These calculated values have been blurred a little, so none is exact

- MoS2 (P63/mmc), Ar migration by the interstitial mechanism, bulk 2H, charge 0: approximate r2SCAN (remark: r2SCAN's barrier changed by -0.35 eV from the smaller supercell to the larger, so it may not be converged in the cell's size) long-range migration barrier (within the (0 0 1) plane) 1.5 eV
- Ga2O3 (C2/m), mobile interstitial F in the -1 charge state, β-phase: approximate r2SCAN migration energy (along [0 1 0]) 0.56 eV
- α-Al2O3, +5 state of Ta atom at an interstitial site: approximate r2SCAN (remark: 1 of the search's elastic bands or relaxations gave no result, which could hide a lower path; In r2SCAN a form with the displaced host atom further from the guest, or the host further rearranged, lies up to 0.3 eV below the lowest compact form) kinetic barrier to long-range diffusion (along [0 0 1]) 4.79 eV
- BeO (P63mc), Sc(Be) diffusing via V(Be) [-1], wurtzite: approximate HSE06 migration barrier (within the (0 0 1) plane) 2.51 eV
- Si3N4 (P63/m), +2 state of interstitially diffusing Hf, β-phase, unpaired electrons: 2: approximate HSE06 migration barrier (along [0 0 1]) 1.12 eV
- Y3Al5O12 (Ia-3d), interstitial Ar diffusion, garnet, charge 0: approximate HSE06 (remark: In r2SCAN a form with the displaced host atom further from the guest, or the host further rearranged, lies up to 0.5 eV below the lowest compact form) rate-limiting migration barrier (in all three dimensions) 0.18 eV
- TiO2, interstitially diffusing Ru in charge state +2, rutile: approximate r2SCAN (remark: The test that the top is a first-order saddle didn't settle) migration enthalpy (along [0 0 1]) 2.71 eV
- diamond, interstitial Fe atom, q = 0, unpaired electrons: 2: approximate r2SCAN long-range migration barrier (in all three dimensions) 1.34 eV
- YOF (R-3m), W migration by the interstitial mechanism, rhombohedral, charge +2: approximate r2SCAN (remark: In r2SCAN the search met a form with two or more host atoms on other elements' sites, 3.1 eV under the path's top) migration barrier (within the (0 0 1) plane) 3.73 eV
- LaAlO3 (R-3c), Ru_i in the +1 charge state, rhombohedral, unpaired electrons: 1: approximate r2SCAN migration barrier (in all three dimensions) 2.21 eV
- ZnSe, Br_i in charge state -1, zinc-blende: approximate r2SCAN diffusion barrier (in all three dimensions) 0.2 eV
- In2O3 (Ia-3), interstitial B atom with charge +3, bixbyite: approximate HSE06 migration barrier (in all three dimensions) 2.07 eV